Estimated by a model fitted to DFT

the TiGa$_3$(112) (I4/mmm)/Nb$_2$AlC(0001) (P6$_3$/mmc) interface was studied in surrogate r2SCAN+rVV10, where its W$_{sep}$ equals 4.1 J m-2.
Within surrogate r2SCAN+rVV10, the Fe$_3$Al(100) (Fm$\bar{3}$m)/MoO$_2$(010) (P2$_1$/c) interface is found to have a W$_{sep}$ of 3 J m-2.
Within surrogate r2SCAN+rVV10, the TiN(100) (Fm$\bar{3}$m)/NbAs(101) (I4$_1$md) interface is found to have a W$_{sep}$ of 1.6 J m-2.
Within surrogate r2SCAN+rVV10, P42/mnm FeF2(001) on R-3 MgPSe3(0001) is found to have a W$_{sep}$ of 0.4 J m-2.
the NiAs(10$\bar{1}$1) (P6$_3$/mmc)/CoPt(101) (P4/mmm) interface was studied in surrogate r2SCAN+rVV10, where its W$_{sep}$ equals 2.9 J m-2.
the CrB$_4$(101) (Pnnm)/Cu(110) (Fm$\bar{3}$m) interface was studied in surrogate r2SCAN+rVV10, where its W$_{sep}$ equals 3.1 J m-2.
Within surrogate r2SCAN+rVV10, the SrS$_2$(001) (I4/mcm)/AuBr(001) (P4$_2$/ncm) interface is found to have a W$_{sep}$ of 0.3 J m-2.
Within surrogate r2SCAN+rVV10, the TiAl(001) (P4/mmm)/TaB$_2$(10$\bar{1}$2) (P6/mmm) interface is found to have a W$_{sep}$ of 5.6 J m-2.
the PtSe$_2$(0001) (P$\bar{3}$m1)/LaB$_6$(111) (Pm$\bar{3}$m) interface was studied in surrogate r2SCAN+rVV10, where its W$_{sep}$ equals 0.7 J m-2.
the SrGd$_2$O$_4$(100) (Pnma)/CrGeTe$_3$(0001) (R$\bar{3}$) interface was studied in surrogate r2SCAN+rVV10, where its W$_{sep}$ equals 0.4 J m-2.
Within surrogate r2SCAN+rVV10, the OsSb$_2$(101) (Pnnm)/MgAl$_2$C$_2$(10$\bar{1}$1) (P$\bar{3}$m1) interface is found to have a W$_{sep}$ of 1.3 J m-2.
Within surrogate r2SCAN+rVV10, Pm-3m HoTl(110) on P63/mmc Ti2GaN(0001) is found to have a W$_{sep}$ of 3.2 J m-2.
Within surrogate r2SCAN+rVV10, the As(0001) (R$\bar{3}$m)/GeTe(111) (Fm$\bar{3}$m) interface (remark: this method failed a lab check: work of separation) is found to have a W$_{sep}$ of 0.4 J m-2.
Within surrogate r2SCAN+rVV10, Pa-3 MgSe2(100) on I213 Hg3S2Cl2(100) is found to have a W$_{sep}$ of 1 J m-2.
P63/mmc Ti(0001) on Cmcm YGe(111) was studied in surrogate r2SCAN+rVV10, where its W$_{sep}$ equals 2.9 J m-2.
the K(110) (Im$\bar{3}$m)/CuAl$_2$(211) (I4/mcm) interface was studied in surrogate r2SCAN+rVV10, where its W$_{sep}$ equals 1 J m-2.
Within surrogate r2SCAN+rVV10, the BaS(100) (Fm$\bar{3}$m)/GaSe(0001) (P6$_3$/mmc) interface is found to have a W$_{sep}$ of 0.3 J m-2.
Within surrogate r2SCAN+rVV10, the Zr$_2$Si(101) (I4/mcm)/In(110) (I4/mmm) interface is found to have a W$_{sep}$ of 2.4 J m-2.
Within surrogate r2SCAN+rVV10, the PtGe$_2$(010) (Pnnm)/MoN(11$\bar{2}$0) (P6$_3$mc) interface is found to have a W$_{sep}$ of 2.4 J m-2.
Within surrogate r2SCAN+rVV10, the YGa$_2$(10$\bar{1}$1) (P6/mmm)/LaSeF(10$\bar{1}$2) (P6$_3$/mmc) interface (remark: this method failed a lab check: work of separation) is found to have a W$_{sep}$ of 1.4 J m-2.
Within surrogate r2SCAN+rVV10, Pm-3m LuPd(100) on Fd-3m LaRu2(100) is found to have a W$_{sep}$ of 3.3 J m-2.
the TaO$_2$(100) (P4$_2$/mnm)/IrGe(011) (Pnma) interface was studied in surrogate r2SCAN+rVV10, where its W$_{sep}$ equals 0.8 J m-2.
the TiTe$_2$(0001) (P$\bar{3}$m1)/ZrIr$_3$(100) (Pm$\bar{3}$m) interface was studied in surrogate r2SCAN+rVV10, where its W$_{sep}$ equals 2 J m-2.
the YGe$_3$(010) (Cmcm)/ScGe$_2$(021) (Cmcm) interface was studied in surrogate r2SCAN+rVV10, where its W$_{sep}$ equals 2.2 J m-2.